Estimated by a model fitted to DFT

c-Si, substitutional Nb dopant next to H in an interstitial position by surrogate DFT-HSE06 -> binding energy of the complex (Nb_Si^• + H_i′ → (Nb_Si-H_i)^×, positive if bound) 1.44 eV
ferroelectric orthorhombic HfO2, Be-for-Hf substitution next to a missing O atom by ML-predicted DFT-HSE06 -> binding energy of the complex (Be_Hf′′ + v_O^× → (Be_Hf-v_O)′′, positive if bound) 0.32 eV